ML estimates for possibly hypothetical materials (not first-principles results):

Calculations on Ca1 Mn3 O8 (C2/m, monoclinic) with ML-hybrid DFT (HSE06) yield a largest site-resolved magnetic moment of 2.6 Bohr magnetons.

With ML-DFT (r2SCAN), we obtain for MgCo5Zn2 (Amm2) a crystal density of 7.6 g/cm^3.